| crystal | space group | system | functional | surface energy per unit area [J/m²] |
|---|---|---|---|---|
| SnS3O8(3 0 1) slab | Ia-3 | - | ML-r2SCAN+rVV10 | 0.42 |
| SrCd2S3 | Immm | (001) surface | ML-r2SCAN+rVV10 | 0.60 |
| Au2Ce3Sb3(11-21) slab | P6_3/mmc | - | ML-r2SCAN+rVV10 | 1.05 |
| ZnIn10O16 | R3m | (11-20) surface | ML-r2SCAN | 1.19 |
| NbTlI3BrCl2(1 0 -1) slab | P1 | - | ML-r2SCAN+rVV10 | 0.16 |
| Al4Gd2CaSiS12(1 1 0) slab | I4_1/acd | - | ML-r2SCAN | 0.68 |
| Sr2PdMg6 | P-3m1 | (0001) surface | ML-r2SCAN | 0.63 |
| Sc3O4Cl | Cmcm | (001) surface | ML-r2SCAN+rVV10 | 0.90 |
| RuZn2(1 1 2) slab | Pnma | - | ML-r2SCAN | 1.46 |
| CuCsSe2(1 1 -1) slab | P2_1/c | - | ML-r2SCAN | 0.17 |
| 2H-TaNaS2(10-13) slab | - | - | ML-r2SCAN+rVV10 | 1.18 |
| HgIr3(3 1 0) slab | I4/mmm | - | ML-r2SCAN | 1.45 |
| AlCu2Te2I(1 0 1) slab | I-4m2 | - | ML-r2SCAN | 0.28 |
| AgMgGaO3 | Cm | (31-1) surface | ML-r2SCAN | 1.07 |
| Cd3TeS2(10-10) slab | P3_1 | - | ML-r2SCAN+rVV10 | 0.43 |
| InPtBa2O6(10-11) slab | R-3m | - | ML-r2SCAN | 0.93 |
| Mg2ZnSi4 | I4/mmm | (100) surface | ML-r2SCAN | 0.65 |
| (CH8N5)(C4N5) | P2_1 | (1 1 -1)-oriented surface | ML-r2SCAN | 0.10 |
| Pt2OsBi | P4/mmm | (001) surface | ML-r2SCAN | 0.35 |
| In6Li5KSe12(1 0 0) slab | P4/nbm | - | ML-r2SCAN+rVV10 | 0.43 |
| Au2GaSr11N4(1 1 1) slab | C2/m | - | ML-r2SCAN | 0.50 |
| BaYO4B(1 0 2) slab | Amm2 | - | ML-r2SCAN | 0.78 |
| strontium magnesium pyrophosphate (SrMgP2O7) | P2_1/c | (0 1 1)-oriented surface | ML-r2SCAN | 0.78 |
| Bi2Ca(1 0 0) slab | Fd-3m | - | ML-r2SCAN+rVV10 | 0.51 |